Predictions of a model fitted to DFT (not simulated directly)

ML-r2SCAN+rVV10 run on yttrium rhodium lead oxide (Y2Rh2PbO7) [Pnma], (121) face finished: valence band maximum below the vacuum level = 4.7 eV
ML-r²SCAN run on cesium yttrium iodide (CsYI4) [P2/c], (010) face finished: valence band maximum below the vacuum level = 6.2 eV
ML-r²SCAN run on Tl2MoO6 [P2/c], (013) surface finished: valence band maximum below the vacuum level = 7.3 eV
ML-r2SCAN+rVV10 run on Ca4GeSe5 (130) [I4] finished: valence band maximum below the vacuum level = 4.8 eV
ML-r²SCAN run on Ga3TiCN3 (11-20) [P3m1] finished: valence band maximum below the vacuum level = 5.0 eV
ML-r²SCAN run on Ca7Mg16GeSb16 (102) [C2/m] finished: valence band maximum below the vacuum level = 4.0 eV
ML-r²SCAN run on Ge2RuO6 (310) [Pbcn] finished: valence band maximum below the vacuum level = 6.4 eV
ML-r²SCAN run on CaSbS3 (0001) [R-3] finished: valence band maximum below the vacuum level = 6.1 eV
ML-r2SCAN+rVV10 run on HoO3Cl6 [C2/c], (100) surface (remark: 4f levels left out) finished: valence band maximum below the vacuum level = 7.4 eV
ML-r²SCAN run on AlO(NO3) [I-4], (120) face finished: valence band maximum below the vacuum level = 8.3 eV
ML-r²SCAN run on Ca2PN3 (010) [Cc] finished: valence band maximum below the vacuum level = 3.4 eV
ML-r²SCAN run on lanthanum chromium silver selenide (LaCr3Ag4Se8) [P21/c], (102) face finished: valence band maximum below the vacuum level = 5.1 eV
ML-r²SCAN run on potassium copper oxide (KCuO2) [P63/mmc], (10-11) face finished: valence band maximum below the vacuum level = 3.7 eV
ML-r2SCAN+rVV10 run on Rb2LiInP2 [Ibam], (110) surface finished: valence band maximum below the vacuum level = 2.6 eV
ML-r²SCAN run on KBaSbO4 (110) [I4mm] finished: valence band maximum below the vacuum level = 5.7 eV
ML-r²SCAN run on Cs2Sr3Sn4O11F2 (010) [Fmm2] finished: valence band maximum below the vacuum level = 3.4 eV